Formula  Space group  Case  Functional  Remark  Result
tetragonal Li2VO4  I4/mmm  neutral O vacancy (Vac_O), under oxygen-rich conditions  ML-r2SCAN+U  -  defect formation energy -0.5 eV
GaAs/Al0.5Ga0.5Sb on GaAs(001)  -  -  ML-HSE06 + SOC  this method failed a lab check  Ec(Al0.5Ga0.5Sb) - Ec(GaAs) 0.1 eV
monoclinic BaCaRh2F10  C2  -  ML-HSE06  -  estimated band gap 3.6 eV
AlBe/amorphous Al2O3 stack  -  -  ML-r²SCAN  a learned potential made the glass  work of adhesion Wad for rigid separation 2.0 J m-2
LiV2O5  Pmmn  -  ML-r2SCAN+U  -  CBM effective mass 6 m_e
Zr5Ge3 contact on Si(100), with segregated Ca  -  -  ML-r²SCAN  -  γ_int 0.4 J m-2
Zn5BeGa2Al10O24  C2  -  ML-r²SCAN  -  bulk modulus B 208 GPa
orthorhombic Cs2Pt(CN)4(112) surface  Imma  -  ML-r²SCAN  -  surface energy γ 0.1 J m-2
C3H14F5N  P63mc  (0001) surface  ML-r2SCAN+rVV10  -  surface energy γ 0.2 J m-2
tetragonal Cd3Cr9S16  P-4m2  Cd and Cr on each other's sites, charge: 0  ML-r2SCAN+rVV10  -  site-exchange energy for two neighboring atoms 1.2 eV
SnSe(010) [Cmcm] on orthorhombic LaScO3(100)  -  -  ML-r2SCAN+rVV10 with HSE06 band edges  -  Ev(SnSe) - Ev(LaScO3) 3.2 eV
Y2Al3C3N  P63/mmc  (0001) surface  ML-r²SCAN  -  VBM depth below vacuum 3.0 eV
In in Al at 800 K  -  -  ML-r²SCAN  -  grain boundary segregation free energy -0.5 eV
In  I41/amd  dilute Rh solute  ML-r²SCAN  -  solution energy E_sol (elemental solute reference) -0.2 eV
crystalline W3Cd/amorphous ZrO2 stack, with 7 O/nm² at the interface  -  -  ML-r²SCAN  a learned potential made the glass  work of adhesion Wad for rigid separation 2.7 J m-2
LaY3Mo4O14  P-1  -  ML-r2SCAN+U, with HSE06's ε∞  -  static k value 24
orthorhombic RbKBeH4  Cmcm  -  ML-r²SCAN  -  CBM effective mass 0.7 m_e
Al4SnO7  C2/c  O vacancy  ML-r2SCAN with HSE06 band edges  further charges may be stable  (0/-) defect level above the top of the valence band 3.8 eV
tetragonal Ac2Hf2O5Te2  I4/mmm  -  ML-r2SCAN+rVV10  without LO-TO splitting  maximum zone-center phonon frequency (no LO-TO splitting) 799 1/cm
orthorhombic MoO3(100) covered by tetragonal Ca4Sb2O(001)  -  -  ML-r2SCAN+rVV10  this method failed a lab check  separation work 0.9 J m-2
cubic LaH2(110) contact to orthorhombic Zn2SnO4(010) [spinel (110)]  -  -  ML-r2SCAN+rVV10 with HSE06 band edges  this method failed a lab check  ΦBn -0.1 eV
MgBe3Se4  P-4m2  O on Se's site  an ML model of the study of a defect (r2SCAN, against HSE06's band edges)  further charges may be stable  defect formation energy E_f (EF at midgap, most favorable chemical potentials) 1.7 eV
monoclinic Mn22Cr2W3O44  Cm  -  ML-r2SCAN+U  -  shear modulus 58 GPa
tetragonal BaSc2PdH8(112) surface  P42/mmc  -  ML-r²SCAN  -  work function φ 2.8 eV